ML-r2SCAN meta-GGA predicts that MgNb$_2$ZnRu$_2$Pt$_2$ (space group I$\bar{4}$m2, tetragonal) has a bulk modulus B of 211 GPa.